Surrogate-model predictions

crystal; symmetry; case; theory; remark; transition level above valence band (+2/+1) [eV]
β-Ga2O3; C2/m; C on O's site next to interstitial Co; ML-predicted DFT-HSE06; shallow levels aren't counted; 2.48